Estimates for ideal, clean interfaces

When orthorhombic WTe₂(001) grown on cubic NbO(100) is calculated with ML-r2SCAN+rVV10, the work of separation is 1.41 J/m².

We ran ML-r2SCAN+rVV10 on tetragonal AcOCl(001) grown on monoclinic ZrO₂(111) and found that its work of separation is 0.54 J/m².

We ran ML-r2SCAN+rVV10 on orthorhombic CuSe₂(001) grown on orthorhombic Al₄CO₄(110) (remark: this method failed a lab check: work of separation) and found that its work of separation is 0.51 J/m².

When Fd-3m LaNi2(110) on P63/mmc Zr(10-10) is calculated with ML-r2SCAN+rVV10, the work of separation is 3.08 J/m².

We ran ML-r2SCAN+rVV10 on P63/mcm Hf5Ge3(10-10) on Fm-3m KH(110) (remark: this method failed a lab check: work of separation) and found that its work of separation is 1.31 J/m².

We ran ML-r2SCAN+rVV10 on hexagonal Ru(101̄0) grown on hexagonal MoN(101̄0) and found that its work of separation is 4.42 J/m².

We ran ML-r2SCAN+rVV10 on I41/amd LuVO4(110) on Fm-3m BaSe(100) and found that its work of separation is 0.37 J/m².

We ran ML-r2SCAN+rVV10 on orthorhombic Pd₇Se₄(110) grown on hexagonal K₃Bi(101̄0) (remark: this method failed a lab check: work of separation) and found that its work of separation is 1.09 J/m².

We ran ML-r2SCAN+rVV10 on orthorhombic NiSi(111) grown on hexagonal Mg(101̄0) and found that its work of separation is 2.59 J/m².

When orthorhombic NiSb₂(010) grown on cubic Th(111) is calculated with ML-r2SCAN+rVV10, the work of separation is 2.32 J/m².

When tetragonal TaO₂(110) grown on tetragonal BaAl₂Te₄(100) is calculated with ML-r2SCAN+rVV10 (remark: this method failed a lab check: work of separation), the work of separation is 0.85 J/m².

We ran ML-r2SCAN+rVV10 on tetragonal SrGa₄(112) grown on cubic LaTe(100) and found that its work of separation is 1.2 J/m².

When cubic ThN(100) grown on orthorhombic Cu₂GeTe₃(121) is calculated with ML-r2SCAN+rVV10, the work of separation is 1.58 J/m².

We ran ML-r2SCAN+rVV10 on P-421m BaTe3(101) on Fddd RuAl2(001) and found that its work of separation is 1.35 J/m².

We ran ML-r2SCAN+rVV10 on tetragonal SrNb₄O₆(001) grown on rhombohedral PdCoO₂(011̄2) and found that its work of separation is 1.82 J/m².

When Fm-3m Au(110) on I4/mcm Co2B(211) is calculated with ML-r2SCAN+rVV10, the work of separation is 3 J/m².

We ran ML-r2SCAN+rVV10 on cubic LaSb(100) grown on hexagonal CdS(101̄0) (remark: this method failed a lab check: work of separation) and found that its work of separation is 0.76 J/m².

We ran ML-r2SCAN+rVV10 on orthorhombic FeAl₃Si₂(001) grown on cubic LiBr(100) (remark: this method failed a lab check: work of separation) and found that its work of separation is 0.37 J/m².

We ran ML-r2SCAN+rVV10 on monoclinic Ta₂Te₃(201̄) grown on cubic HfB₁₂(100) and found that its work of separation is 0.6 J/m².

When cubic ErMg(100) grown on TiSi₂(001) [Cmcm] is calculated with ML-r2SCAN+rVV10, the work of separation is 2.75 J/m².

When Pm-3m TbHg(100) on P4/mmm NbIr(110) is calculated with ML-r2SCAN+rVV10, the work of separation is 3.5 J/m².

When the TiSi(110) (FeB type)–Co(0001) interface is calculated with ML-r2SCAN+rVV10 (remark: this method has passed no lab check, and failed one on pairs that react), the work of separation is 3.5 J/m².

We ran ML-r2SCAN+rVV10 on trigonal Ta₂C(0001) grown on orthorhombic ZnSiN₂(010) (remark: this method failed a lab check: work of separation) and found that its work of separation is 3.41 J/m².

When the KCl(001) (rock salt type)–RuAl(110) interface is calculated with ML-r2SCAN+rVV10 (remark: this method failed a lab check: a work of adhesion's change between two substrates), the work of separation is 0.43 J/m².

We ran ML-r2SCAN+rVV10 on Fm-3m Ag(100) on Pnma PtGe(011) and found that its work of separation is 1.83 J/m².

When Pm-3m CsPbBr3(100) on Fm-3m MgSe(100) is calculated with ML-r2SCAN+rVV10, the work of separation is 0.39 J/m².

When orthorhombic SrNbO₃(100) grown on rhombohedral MoS₂(0001) is calculated with ML-r2SCAN+rVV10 (remark: this method failed a lab check: work of separation), the work of separation is 1.11 J/m².

We ran ML-r2SCAN+rVV10 on tetragonal CuInS₂(110) grown on tetragonal ZnSnP₂(110) and found that its work of separation is 1.58 J/m².

When hexagonal MoC(101̄0) grown on cubic Dy₂O₃(110) is calculated with ML-r2SCAN+rVV10 (remark: this method failed a lab check: work of separation), the work of separation is 1.35 J/m².

When Im-3m Nb(110) on I4/mcm CoSn2(110) is calculated with ML-r2SCAN+rVV10, the work of separation is 3.03 J/m².

When Fm-3m LaBi(100) on P4/mmm PdHg(101) is calculated with ML-r2SCAN+rVV10, the work of separation is 1.38 J/m².

We ran ML-r2SCAN+rVV10 on tetragonal MoO₂(101) grown on trigonal SrGeTeO₆(0001) (remark: this method failed a lab check: work of separation) and found that its work of separation is 0.63 J/m².